Values estimated by a neural network.

Calculations on interstitial Sb (Sb_{i}) diffusion in ZnCa2Sb2 (space group Ibam, No. 72) (path: the easiest) with ML-r²SCAN+rVV10 on a learned potential's paths yield a migration barrier of 0.44 eV.